Estimates, from a fitted model

Columns: ML-estimated Debye characteristic temperature [K]; ML-estimated ΔH_f [eV/at.]; ML-estimated melting point [K]
Cs₀.₂B₀.₈ | 544, -0.08, 2100
SrP6 | 293, -0.43, 1000
SbPdAu | 179, -0.29, 1000
NdMnIn5 | 220, -0.32, 1100
SrAl₀.₈₄Ga₀.₁₆Ge (P6/mmm) | 275, -0.55, 1300
Ta0.91Zr0.09 | 251, -0.03, 2900
Mg4Cd7As6 | 230, -0.37, 1100
SiO | 518, -2.12, 1100
Ga₃Pt₀.₃Rh₀.₇ | 300, -0.49, 1000
RhCo₂B₂N | 519, -0.31, 1400
LuAg₀.₂Na₀.₈Ge | 265, -0.59, 1500
Ba3Ag2Sn2Se8 (I-43d) | 189, -1.19, 1200
FeTe₃ | 246, -0.15, 1100
AgAs2 | 215, 0.01, 880
Rh₀.₇₉N₀.₂₁ | 376, 0.14, 1600
Al₀.₄₂Ga₀.₅₈ | 317, -0.03, 480
Hf₅Ga₂.₅₉Sn₀.₄₁ | 275, -0.50, 2000
Cu₃Ga₀.₂Sn₀.₈C | 298, 0.26, 1100
Re₀.₀₂Mo₀.₉₈ (Im3̄m) | 452, -0.02, 2900
GdCo2.92Rh0.08B2 | 537, -0.45, 1900
LaBaZnO4 | 356, -2.89, 1700
Sr3SiRhO7 (I4/mmm) | 402, -2.75, 1800
YbAl₀.₆₃Ga₀.₃₇Ge | 262, -0.64, 1300
Bi₁.₃₇Sb₀.₅₂₂₅As₀.₀₂₇₅Pt | 204, -0.36, 1100
ZnInCuO₃ | 374, -1.51, 1600
ordered Na₃Sn₁.₅Ge₀.₅S₅ | 229, -0.94, 910
HoPS | 359, -1.74, 1900
Sn₂SbAs₂ (Cmcm) | 205, -0.10, 690
Cr₁.₉₇Fe₀.₀₃GeC | 473, -0.13, 1600
Mn2C | 530, -0.11, 1600
CeSnOs₂ | 226, -0.35, 2000
Ti0.5035Ge0.5035Se2 | 226, -0.77, 1100